Machine-learning estimates, not calculations

{"formula": "VTc (100) on top of AgAlSe2 (101)", "xc": "ML-r2SCAN+rVV10", "remark": "this method failed a lab check: work of separation", "W_sep [J m-2]": 2.5}
{"formula": "Cu3Ge (100) on top of CuBS2 (103)", "xc": "ML-r2SCAN+rVV10", "remark": "this method failed a lab check: work of separation", "W_sep [J m-2]": 1}